| Crystal | Symmetry | Functional | Static dielectric constant |
|---|---|---|---|
| monoclinic BaCuAsSe₃ | P2₁/m | ML-r2SCAN and r2SCAN+rVV10 | 46 |
| orthorhombic MgZnTeSe | I2₁2₁2₁ | ML-r2SCAN and r2SCAN+rVV10 | 8 |